Estimates, from a fitted model

For each compound: ML-estimated high-frequency dielectric constant; ML-estimated thermal conductivity [W m⁻¹ K⁻¹]; ML-estimated bandgap [electron volts]
NbZn2Br9 3.92 0.70 2.60
Mg0.86Cu0.14O 3.28 9.4 2.89
Fe0.76Cu0.24Ga2S4 6.4 3.29 1.55
K2AgF3 2.18 1.50 4.68
CaLu2As2O7 3.62 1.86 3.98
Cr2Fe0.9Cu0.1S4 11.8 2.79 0.98
Tb0.6Dy0.4ScO3 4.20 2.10 5.42
BeSe3Si2S2 4.98 3.49 3.25
CuI2 6.9 1.48 1.48
TlPrS2 7.0 1.19 2.01
KLi2SmS2O9 2.60 1.43 7.13
Eu0.1Sm0.9F3 2.38 2.39 6.58
AgGeI3 6.4 0.355 1.74
RbSbO3 2.96 3.89 4.06
ScVF8 2.27 2.03 4.21
Tl1.9Li0.1Se 12.7 0.393 0.64
SrCo2Se3 8.2 1.93 0.72
Al1.7Fe0.3S3 (#12) 6.0 2.11 2.17
FeP2O4 3.16 3.21 3.01
Sr3N2 6.0 2.41 0.99
K0.15Na0.85Br 2.55 1.68 6.84
TmTaO4 4.31 2.88 5.08
LiVGeO5 3.94 3.42 2.88
As6O13 3.34 3.76 4.68
LaSr2TaN4 5.9 2.12 2.35
Ca3SBr10 3.58 0.71 3.08
Na2SbPAs2Sn2 10.8 1.05 0.82
MnSb0.68As0.32S 11.5 2.23 1.08
SnSb2O6 4.67 6.3 2.75
GdErO3 4.06 2.44 5.77
Pb0.1Sn0.9Te 45.3 2.14 0.15
Ag0.8Na0.2F 2.87 0.88 3.04